These calculated values have been blurred a little, so none is exact

TiO2, -4 state of Hf_Ti bound to a nearest-neighbour Ti vacancy, anatase / approximate r2SCAN (remark: The r2SCAN search in 216 sites also met a path whose top is at only about 2.3 eV) / migration energy (within the (1 0 -1) plane): 2.83 eV
monoclinic HfO2, Cr interstitial [+3], unpaired electrons: 3 / approximate r2SCAN / long-range migration barrier (along [1 0 1]): 1.94 eV
InGaAs2, +1 state of Li_int, ordered zinc-blende / approximate r2SCAN / diffusion barrier (within the (0 0 1) plane): 0.7 eV
Ge (Fd-3m), +2 state of interstitially diffusing Ca, diamond-cubic / approximate r2SCAN / migration barrier (in all three dimensions): 1.55 eV
TiC, W_Ti-V_Ti pair, rock-salt / approximate r2SCAN (remark: The C atoms round a vacancy of Ti can bond to each other in many ways, of which a search meets only some) / migration barrier (in all three dimensions): 5.88 eV
BeO (P63mc), +1 state of O-site N with an adjacent O vacancy, wurtzite / approximate r2SCAN / migration enthalpy (within the (0 0 1) plane): 2.47 eV
ZrN (Fm-3m), P hopping via vacancies, rock-salt, on N's site, paired with a vacancy of N / approximate r2SCAN / migration enthalpy (in all three dimensions): 3.84 eV
zinc-blende CdTe, interstitial B atom with charge +1 / approximate r2SCAN / migration energy (in all three dimensions): 0.57 eV